Formula  Space group  Functional  Result
LiBSe$_{2}$  C2/m, no. 12  ML-r2SCAN and r2SCAN+rVV10  electronic polarisability 10.9 Å³ per formula unit
CuPt$_{4}$Ba$_{2}$Sb$_{3}$  P$\bar{4}$m2, no. 115  ML-r2SCAN  cohesive energy with spin-orbit coupling 4.38 eV/atom
Al$_{3}$Ag$_{2}$CuZrSc$_{2}$  Amm2, no. 38  ML-r2SCAN  reflectance (650 nm) 55.3 %
K2TiAs2S6  P-3  ML-HSE06  predicted least direct gap 1.84 eV
MoTmTb$_{3}$O$_{8}$F$_{2}$  P$\bar{1}$, no. 2  ML-r2SCAN shifted to the HSE06 gap  efficiency of an ideal solar cell 0.5 μm thick by direct absorption 0.0 %
AlMgAg  Pnma, no. 62  ML-r2SCAN  permittivity at 633 nm (ε2) 26.0
Lu4N2Se3  C2/m  ML-r2SCAN  vibrational free energy (298 K) -13 meV/atom
FeMnSmC$_{2}$  I$\bar{4}$m2, no. 119  ML-r2SCAN  interband ε2 (1.5 eV) 21.5
Pd$_{2}$Cs$_{2}$Sb  R$\bar{3}$m, no. 166  ML-r2SCAN+rVV10  interband ε2 (1.25 eV) 3.87
PtCdNa$_{2}$O$_{4}$  C2/c, no. 15  ML-r2SCAN  hole density of states mass 3.34 m_e
Ru$_{2}$Sc$_{3}$Ca  P4/mmm, no. 123  ML-r2SCAN  absorption of a small sphere in water (400 to 700 nm) 19.6 μm²/μm³
Ir$_{6}$Mn$_{5}$Ge  Immm, no. 71  ML-r2SCAN  hydrostatic bulk modulus 235 GPa